Estimates, from a fitted model

For each compound: ML-estimated elastic constant C12 [GPa]; ML-estimated Young modulus [GPa]; ML-estimated bulk modulus B [GPa]
Mg13N2 = 29 68 51
Cd2Ge = 38 66 59
ScGa2F9 [P-3m1] = 24 92 39.6
Mn35Fe50Sb15 = 69 168 108
NaCdF3 = 39 58 57
Mn2.43Fe0.47Ca0.1104Sr0.0096Al1.98Si3O12 [Ia-3d] = 110 234 176
Ni2Ta2Lu7PO16 = 110 202 173
Ba7F12Br2 [P-6, hexagonal] = 36 61 55